Output of a DFT surrogate:

Task: estimate the ML model of a dielectric-dependent hybrid+SOC result for the β-Al1.25In0.25Ga0.5O3/β-Al1.5Ga0.5O3 heterojunction grown on β-Ga2O3(−201) (remark: this method failed a lab check).
Answer: electron barrier from the first layer into the second 0.41 eV

Task: estimate the ML-r²SCAN+rVV10 with HSE06 band edges result for a Mo (110)/SnO2 (110) (rutile type) stack.
Answer: electron barrier -0.38 eV